ML estimates for real and hypothetical materials (not simulated directly).

With ML-r2SCAN, we obtain for a (011̄2)-oriented surface of Ca₆Np₂Si₉Ni₅As [No. 160] a meta-GGA (r2SCAN) adsorption energy for *F of -2.47 eV. With ML-r2SCAN+rVV10, we obtain for a-Si₀.₄₇Al₀.₃₆B₀.₁₇O₁.₁₆N₀.₃₉ (remark: a learned potential made the glass) a mass density of 2.63 g/cc. With ML-r2SCAN with HSE06's shift, we obtain for a-Te₄₁Se₂₇W₁₇S₁₅ (remark: a learned potential made the glass; this method failed a lab check) an estimated Tauc gap of 1.00 eV. With ML-r2SCAN+rVV10, we obtain for a-SiO₂-SnO₂-Al₂O₃ (22.3 mol% SnO₂ and 6.4 mol% Al₂O₃, balance SiO₂) (remark: a learned potential made the glass) a mass density of 3.10 g/cc. Calculations on a (100)-oriented surface of InAl₂Te₃ [No. 12] with ML-r2SCAN+rVV10 yield an E_vac − E_VBM of 5.25 eV. Calculations on the (121) surface of Ba2SnS4 [Pnma] with ML-r2SCAN+rVV10 yield an E_vac − E_VBM of 5.55 eV. With ML-r2SCAN+rVV10 with HSE06 band edges, we obtain for Pm3̄m CsCl (110) covered by Pnma Sb₂S₃ (100) a valence band step from the substrate to the film of 1.44 eV. With ML-r2SCAN, we obtain for a (001)-oriented surface of Gd₂FeN₃ [No. 71] a specific surface energy of 1.30 J m⁻².